Properties predicted by machine learning for real and hypothetical materials.

| formula | symmetry | case | theory | remark | result |
|---|---|---|---|---|---|
| SrZnO2 | Pna21 | (010) surface, from the bulk band edges | ML-HSE | - | E<sub>vac</sub> − E<sub>VBM</sub> 5.09 eV |
| ordered Cd<sub>0.5</sub>Zn<sub>0.5</sub>Te | P-4m2 | nickel on the zinc site | ML-HSE | further charges may be stable | donor level (+/0) above E<sub>v</sub> 0.01 eV |